Estimates, from a fitted model

For each compound: ML-estimated band gap energy [eV]; ML-estimated melting point [K]; ML-estimated highest phonon frequency [cm⁻¹]
La2SnS5: 1.5, 1710, 340
Ba3In3As5: 0.63, 1362, 220
AlHBr2 (Pnma): 5.5, 406, 1500
Eu2LaAg4.9Ti0.1S6: 1.5, 1361, 310
Bi4Ti(SeO)4: 0.52, 1107, 490
PrCaP3Cu: 0.68, 1525, 350
SrCu2RuSF8: 2.0, 874, 690
ZnY2S4: 2.8, 1766, 360
Sr3LaInS6: 3.0, 1650, 340
La2Cr0.1W1.9O9 (P2_1/c): 3.6, 1656, 940
PRuO4: 1.5, 1279, 1100
TbOBiSe2 (P4/nmm): 0.73, 1453, 400
Be0.98Zn0.02O (P6_3mc): 10.0, 2385, 930
Na2Ti3Fe4HCl14: 1.9, 710, 610
Al5AgS8 (Fd-3m): 3.1, 1467, 500
H11NCl8: 6.7, 278, 2500
EuAg2SiSe4: 2.0, 1164, 390
TbN0.94O0.06: 1.5, 2711, 330
BaTa2P2O11: 4.0, 1763, 1300
Yb0.2Dy2Sc0.8NbO7: 3.7, 2314, 850
HgTe3: 0.8, 704, 170
SrFBiSe2: 0.77, 1244, 260
Nb4Cu5O15: 2.5, 1582, 850
InAsS: 1.2, 1053, 310